Estimated by a model fitted to DFT

β-trisilicon tetranitride, Si–Be complex (Siᵢ–Be_Si) | surrogate HSE06 (remark: shallow levels aren't counted) | charge-state transition level (−/2−) referenced to the VBM: 4.8 eV
gallium monoarsenide (GaAs), Zr–Nb complex (Zr_Ga–Nb_Ga) | ML-estimated HSE06 (remark: shallow levels aren't counted) | charge-state transition level (3+/2+) referenced to the VBM: 0.1 eV
monoclinic ZrO2 (P21/c), Fe on Zr's site next to Hf on Zr's site | ML-estimated HSE06 (remark: shallow levels aren't counted) | charge-state transition level (−/2−) referenced to the VBM: 3.36 eV
α-quartz silicon(IV) oxide, F–vacancy complex (Fᵢ–Vac_O) | ML-HSE06 (remark: shallow levels aren't counted) | charge-state transition level (+/−) referenced to the VBM: 4.61 eV
θ-aluminum(III) oxide (C2/m, no. 12), N–Li complex (N_O–Li_Al) | ML-predicted HSE06 (remark: shallow levels aren't counted) | charge-state transition level (3+/2+) referenced to the VBM: 1.01 eV
diamond cubic Si (Fd-3m), Sb on Si's site next to Se on Si's site | surrogate HSE06 (remark: shallow levels aren't counted) | charge-state transition level (+/0) referenced to the VBM: 1.02 eV
HfZrO4 (Pc), Cd on Hf's site next to La on Zr's site, an ordered alloy | estimated HSE06 (remark: shallow levels aren't counted) | charge-state transition level (0/−) referenced to the VBM: 0.9 eV
tetragonal strontium titanium trioxide (I4/mcm, no. 140), Cu–C complex (Cuᵢ–C_Ti) | surrogate HSE06 (remark: shallow levels aren't counted) | charge-state transition level (3+/2+) referenced to the VBM: 0.5 eV
indium gallium zinc oxide (InGaZnO₄) (P2/m, no. 10), Ti–N complex (Ti_Zn–N_O), alloy in an ordered configuration | ML-estimated HSE06 (remark: shallow levels aren't counted) | charge-state transition level (6+/2+) referenced to the VBM: 0.51 eV
h-BN (P63/mmc), In on B's site next to Mg on B's site | ML-HSE06 (remark: shallow levels aren't counted) | charge-state transition level (0/−) referenced to the VBM: 2.46 eV
rutile SnO2 (P42/mnm), N on O's site next to Si on Sn's site | ML-estimated HSE06 (remark: shallow levels aren't counted) | charge-state transition level (2+/0) referenced to the VBM: 1.26 eV
carbon (C) (Fd3̄m, no. 227), O–P complex (Oᵢ–P_C) | ML-HSE06 (remark: shallow levels aren't counted) | charge-state transition level (+/−) referenced to the VBM: 2.57 eV